Estimates for ideal, clean interfaces

ML-r²SCAN+rVV10 run on ZrPtGe(001)/ZrRh₃(100) interface finished: interface separation energy = 4.35 J m⁻²
ML-r²SCAN+rVV10 run on TmIn₃(110)/NiSi₂(110) interface finished: interface separation energy = 1.93 J m⁻²
ML-r²SCAN+rVV10 run on Mg(0001)/RuB₂(110) interface finished: interface separation energy = 2.64 J m⁻²
ML-r²SCAN+rVV10 run on LaSe(100)/Sr₃Ti₂O₇(001) interface (remark: this method failed a lab check: work of separation) finished: interface separation energy = 0.79 J m⁻²
ML-r²SCAN+rVV10 run on Ni₃S₂(101̄1)/NbRh₃(110) interface finished: interface separation energy = 2.83 J m⁻²
ML-r²SCAN+rVV10 run on TmIn₃(100)/ZrAl₃(001) interface finished: interface separation energy = 2.18 J m⁻²
ML-r²SCAN+rVV10 run on VH₂(110)/BaZrN₂(001) interface (remark: this method failed a lab check: work of separation) finished: interface separation energy = 1.92 J m⁻²
ML-r²SCAN+rVV10 run on P63/mmc TaS2(0001) on P63mc ZnO(11-20) (remark: this method failed a lab check: work of separation) finished: interface separation energy = 0.5 J m⁻²
ML-r²SCAN+rVV10 run on P4/nmm AgLaOS(001) on P-4m2 Ga2AsP(100) [zincblende (110)] finished: interface separation energy = 1.03 J m⁻²
ML-r²SCAN+rVV10 run on Pt₂Si(100)/ScGe(010) interface finished: interface separation energy = 2.76 J m⁻²
ML-r²SCAN+rVV10 run on hexagonal La(0001)/Nb₂B₃(010) interface finished: interface separation energy = 2.97 J m⁻²
ML-r²SCAN+rVV10 run on Ni₂Ge(100)/NaRhO₂(0001) interface (remark: this method failed a lab check: work of separation) finished: interface separation energy = 0.98 J m⁻²